Machine-learning estimates, not calculations

{"formula": "Pm-3m Ba3SnO(111) on R-3m KDyS2(0001)", "xc": "estimated r2SCAN+rVV10", "remark": "this method failed a lab check: work of separation", "work of interfacial separation [J/m^2]": 0.8}
{"formula": "film of orthorhombic Ag3Sn(100) on monoclinic Ni3Sn4(001)", "xc": "estimated r2SCAN+rVV10", "work of interfacial separation [J/m^2]": 1.6}
{"formula": "Fm-3m Ag(100) on Pm-3m PbTiO3(100)", "xc": "estimated r2SCAN+rVV10", "remark": "this method failed a lab check: work of separation", "work of interfacial separation [J/m^2]": 1.1}
{"formula": "film of cubic HoTe(100) on cubic LuPd(100)", "xc": "estimated r2SCAN+rVV10", "work of interfacial separation [J/m^2]": 1.8}
{"formula": "Pm-3m HfIr3(100) on Im-3m V(110)", "xc": "estimated r2SCAN+rVV10", "work of interfacial separation [J/m^2]": 6.6}
{"formula": "Rh(001) on LaGaO3(100) (orthorhombic perovskite structure)", "xc": "estimated r2SCAN+rVV10", "remark": "this method failed a lab check: a work of adhesion's change between two substrates", "work of separation (WoS) [J/m^2]": 1.9}
{"formula": "Fm-3m NbN(100) on P63mc CdS(11-20)", "xc": "estimated r2SCAN+rVV10", "remark": "this method failed a lab check: work of separation", "work of interfacial separation [J/m^2]": 0.9}
{"formula": "I4/mcm Ir3Si(001) on Pm-3m Sr3SnO(100)", "xc": "estimated r2SCAN+rVV10", "work of interfacial separation [J/m^2]": 2.9}
{"formula": "film of bcc Cs(111) on hexagonal NdGa2(0001)", "xc": "estimated r2SCAN+rVV10", "work of interfacial separation [J/m^2]": 0.9}
{"formula": "film of orthorhombic Ti6Ge5(110) on L12 VRh3(110)", "xc": "estimated r2SCAN+rVV10", "work of interfacial separation [J/m^2]": 4.3}
{"formula": "film of cubic V3Ge(110) on orthorhombic InOF(011)", "xc": "estimated r2SCAN+rVV10", "remark": "this method failed a lab check: work of separation", "work of interfacial separation [J/m^2]": 3}
{"formula": "film of tetragonal MoSi2(001) on cubic Cu3Au(100)", "xc": "estimated r2SCAN+rVV10", "work of interfacial separation [J/m^2]": 3.8}
{"formula": "film of cubic Cu3Au(110) on spinel Mg2GeO4(111)", "xc": "estimated r2SCAN+rVV10", "remark": "this method failed a lab check: work of separation", "work of interfacial separation [J/m^2]": 1.7}
{"formula": "film of tetragonal Ir3Si(110) on c-BN(110)", "xc": "estimated r2SCAN+rVV10", "remark": "this method failed a lab check: work of separation", "work of interfacial separation [J/m^2]": 2.1}
{"formula": "film of cubic Fe(110) on monoclinic NbTe2(20-1)", "xc": "estimated r2SCAN+rVV10", "work of interfacial separation [J/m^2]": 1.7}
{"formula": "film of hexagonal AlB2(10-12) on rock-salt ThSe(100)", "xc": "estimated r2SCAN+rVV10", "work of interfacial separation [J/m^2]": 2.4}
{"formula": "P42/mnm MoO2(100) on Fm-3m YH2(111)", "xc": "estimated r2SCAN+rVV10", "work of interfacial separation [J/m^2]": 2.1}
{"formula": "film of hexagonal Ti5Si3(0001) on trigonal SrMg2N2(0001)", "xc": "estimated r2SCAN+rVV10", "remark": "this method failed a lab check: work of separation", "work of interfacial separation [J/m^2]": 2.3}
{"formula": "film of tetragonal PbTiO3(100) on rhombohedral LaCuO2(01-12)", "xc": "estimated r2SCAN+rVV10", "work of interfacial separation [J/m^2]": 1.6}
{"formula": "film of cubic Ti2C(100) on orthorhombic ZrGe2(010)", "xc": "estimated r2SCAN+rVV10", "work of interfacial separation [J/m^2]": 2.9}
{"formula": "C2/m Pt3Si(10-1) on P21/m ZrSe3(101)", "xc": "estimated r2SCAN+rVV10", "remark": "this method failed a lab check: work of separation", "work of interfacial separation [J/m^2]": 1.1}
{"formula": "film of tetragonal WSi2(001) on rock-salt LiF(100)", "xc": "estimated r2SCAN+rVV10", "remark": "this method failed a lab check: work of separation", "work of interfacial separation [J/m^2]": 0.2}
{"formula": "Re(0001) on Ga2O3(100) (β-gallia structure)", "xc": "estimated r2SCAN+rVV10", "remark": "this method failed a lab check: a work of adhesion's change between two substrates", "work of separation (WoS) [J/m^2]": 1.1}
{"formula": "film of body-centered tetragonal In(101) on cubic TiRu(110)", "xc": "estimated r2SCAN+rVV10", "work of interfacial separation [J/m^2]": 2.8}